At the ML-r2SCAN+U level, a (10$\bar{1}$1)-oriented Fe$_{2}$O$_{3}$ surface in R$\bar{3}$c (from the bulk band edges) shows an IP of 7.0 eV. At the ML-r2SCAN+rVV10 level, Ac$_{2}$Se$_{3}$ in P$\bar{3}$m1 shows a shear modulus of 19 GPa. At the ML-DFT-r2SCAN level, Ta$_{5}$GaSi$_{2}$ in I4/mcm (remark: without LO-TO splitting) shows a top zone-centre optical mode of 438 cm^-1. According to ML-DFT-PBEsol, Ba$_{4}$CaLa$_{3}$Te$_{8}$ in R$\bar{3}$m has an intrinsic resistivity at 300 K of 33 uOhm cm.